Estimates, from a fitted model

# ML-estimated bandgap [electron-volts]; ML-estimated static dielectric constant; ML-estimated bulk modulus B [GPa]; ML-estimated formation enthalpy [eV/atom]; ML-estimated Debye θ [kelvin]
MgSc2Se0.12S3.88 is 2.90, 13.0, 79, -2.03, 368
Cs2MnH9 is 3.37, 6.4, 12.9, -0.12, 191
PrSbSe2O is 0.92, 56, 59, -1.73, 213
Ba0.9Sr0.1Mg2As2 is 1.53, 14.2, 44.8, -1.07, 312
Al0.28Zn0.004In0.036Ga0.68N is 3.73, 9.8, 195, -0.94, 659
NaMn0.9Cu0.1Si2O6 is 2.50, 7.9, 104, -2.72, 568
In0.23Ga0.77As is 1.11, 13.5, 69, -0.38, 310
LiErS2O8 is 7.69, 7.5, 66, -2.33, 407